Machine-learning estimates for known or invented materials (not first-principles results).

We ran ML-r2SCAN on Cr$_3$NTe (space group R3c, rhombohedral) and found that its spontaneous magnetization is 0.009 T.